Estimates for ideal, clean interfaces

Compound	Theory	Remark	Ideal work of separation [J/m²]
Cu3Au (111) in contact with CaF2 (110)	estimated r2SCAN+rVV10	this method failed a lab check: a work of adhesion's change between two substrates	0.5
R-3m LiPb (01-12)/P6_3/mmc Ti2AlC (0001)	estimated r2SCAN+rVV10	-	2.5
Pmn2_1 TaIrTe4 (001)/I4/mmm WSi2 (001)	estimated r2SCAN+rVV10	-	0.8
Pmmn Ag3Sn(100) on R-3 Ba2BiSbO6(0001)	estimated r2SCAN+rVV10	this method failed a lab check: work of separation	0.8